crystal, space group, theory, remark, result
triclinic C11H9F2P3O, "P-1, triclinic", ML-r²SCAN+rVV10, -, valence-band hole effective mass 7.6 m_0
monolayer α-In2Se3 (tetrahedral In down) on Ir(111), -, ML-r²SCAN+rVV10, -, unrelaxed W_sep 0.91 J/m²
triclinic Cu4AgPd5, "P-1, triclinic", ML-r2SCAN, -, modulus of rigidity 48.3 GPa
amorphous Sb62Al38 oxide, -, ML-HSE06, a learned potential made the glass, predicted bandgap with tail states 3.77 eV